# ML estimates for materials that may not exist (not first-principles results)

[ML-r²SCAN] Hf4GaGe (P4/mcc): mean acoustic wave velocity = 3.01 km/s
[ML-r²SCAN] CsSb2O4(PO4) (C2/c): mean acoustic wave velocity = 3.52 km/s
[ML-r²SCAN] Zr4ZnCu3 (#123): mean acoustic wave velocity = 2.52 km/s
[ML-r²SCAN] SmCo4Se12 (#204): mean acoustic wave velocity = 2.99 km/s
[ML-r²SCAN] RuMnP (#189): mean acoustic wave velocity = 3.97 km/s
[ML-r²SCAN] Ni4Hf4Cu (#139): mean acoustic wave velocity = 2.31 km/s
[ML-r²SCAN] SrPbF6 (Fm-3m): mean acoustic wave velocity = 2.45 km/s
[ML-r²SCAN] Ca5Al4 (C2/m): mean acoustic wave velocity = 3.57 km/s
[ML-r²SCAN] Mn3BeCo2N4 (#71): mean acoustic wave velocity = 4.48 km/s
[ML-r²SCAN] Sr2NiPdIn4 (#38): mean acoustic wave velocity = 2.24 km/s
[ML-r²SCAN] Ag16MoW3Se4S12 (I-42m): mean acoustic wave velocity = 1.51 km/s
[ML-r²SCAN] CoPtZnAl (F-43m): mean acoustic wave velocity = 2.84 km/s